Surrogate-model predictions

hexagonal Zr(0001)/orthorhombic Ba₂ZnSb₂(110) interface by ML-predicted r²SCAN+rVV10 (remark: this method failed a lab check: work of separation) -> work of interfacial separation 1.2 J m⁻²
cubic ScS(100)/monoclinic TaSb₂(101̄) interface by ML-predicted r²SCAN+rVV10 -> work of interfacial separation 1.1 J m⁻²
rhombohedral Y₂C(101̄4)/cubic Laves phase HfMo₂(110) interface by ML-predicted r²SCAN+rVV10 -> work of interfacial separation 2.9 J m⁻²
orthorhombic IrSi(011)/tetragonal CuInSe₂(101) interface by ML-predicted r²SCAN+rVV10 (remark: this method failed a lab check: work of separation) -> work of interfacial separation 1.4 J m⁻²
orthorhombic NbB(111)/orthorhombic Cr₃C₂(001) interface by ML-predicted r²SCAN+rVV10 -> work of interfacial separation 4.8 J m⁻²
P63/mmc VP(10-10) on Fm-3m VN(100) by ML-predicted r²SCAN+rVV10 -> work of interfacial separation 0.9 J m⁻²
orthorhombic PtGe₂(010)/monoclinic Ba₂ZnO₃(001) interface by ML-predicted r²SCAN+rVV10 (remark: this method failed a lab check: work of separation) -> work of interfacial separation 1.1 J m⁻²
fluorite ThO₂(111)/tetragonal TlInTe₂(110) interface by ML-predicted r²SCAN+rVV10 -> work of interfacial separation 0.5 J m⁻²
Pm-3m LaMg(100) on P6/mmm SrPd5(0001) by ML-predicted r²SCAN+rVV10 -> work of interfacial separation 3.8 J m⁻²
hexagonal VP(101̄0)/tetragonal TiAl₃(001) interface by ML-predicted r²SCAN+rVV10 -> work of interfacial separation 3.2 J m⁻²
cubic ScPt(110)/monoclinic MoO₂(101̄) interface by ML-predicted r²SCAN+rVV10 -> work of interfacial separation 2.8 J m⁻²
V₂C(110)–Pb(111) interface by ML-predicted r²SCAN+rVV10 (remark: this method has passed no lab check, and failed one on pairs that react) -> work of separation (WoS) 2.2 J m⁻²